Crystal; Space group; Case; Functional; Remark; E_f(q = +1, EF = E_VBM) [eV]
AgInGeSi4; I-4; C on Si's site, in the growth that favours it most; ML-r²SCAN with HSE06 band edges; further charges may be stable; 2.93
Cu2MgSiSe3S; Cm; P on Si's site, in the growth that favours it most; ML-r²SCAN with HSE06 band edges; further charges may be stable; 0.88
Sc2S3 (scandium sulfide); Fddd; N-for-S substitution, in the growth limit that most favours this defect; ML-r²SCAN with HSE06 band edges; further charges may be stable; 2.45
Cu2CdSiSe2S2; C2; F-for-S substitution, in the growth limit that most favours this defect; ML-r²SCAN with HSE06 band edges; further charges may be stable; 0.54
YOF; R-3m; Zr-for-Y substitution, in the growth limit that most favours this defect; ML-r²SCAN with HSE06 band edges; further charges may be stable; -4.17
Cd4SeS3; R3m; In-for-Cd substitution, in the growth limit that most favours this defect; ML-r²SCAN+rVV10 with HSE06 band edges; further charges may be stable; -1.42
SrGa2O4 (strontium gallium oxide); P21/c; H interstitial, in the growth limit that most favours this defect; ML-r²SCAN with HSE06 band edges; further charges may be stable; -2.13
Ag2ZnSnTe3S; Cm; F-for-Te substitution, in the growth limit that most favours this defect; ML-r²SCAN+rVV10 with HSE06 band edges; further charges may be stable; 1.17